## NaF(001) with an Ir(111) overlayer
ML-r²SCAN+rVV10 with HSE06 band edges results
n-type Schottky barrier: 5.04 eV

## amorphous Ta36Si29Co28Ti7 oxide
ML-r²SCAN with HSE06's shift results
remark: a learned potential made the glass; this method failed a lab check
predicted optical band gap (Tauc): 4.51 eV

## Y3Si/ZrO2
ML-r2SCAN results
remark: a learned potential made the glass
work of separation with slabs frozen at the interface geometry: 4.37 J m⁻²

## Li3VI6 [C2, monoclinic]
ML-r2SCAN results
bulk modulus K: 13.6 GPa